Estimates from a network trained on simulations for possibly hypothetical materials (not calculations)

Pb2LuAl3O8 (space group Pn-3m) | ML-r2SCAN+U, with HSE06's ε∞ | low-frequency dielectric constant: 15.7
rhombohedral Sb2Te3 (0001) grown on cubic InP (100) | ML-r2SCAN+rVV10 with HSE06 band edges | VBO (Sb2Te3 − InP): 0.02 eV
orthorhombic PdMgCuO4 (space group Imma, #74) | ML-r²SCAN | valence-band hole effective mass: 3.3 m_e
PdAs2 contact on InGaAs2 (001) | ML-r²SCAN | specific interface energy γi: 0.91 J m-2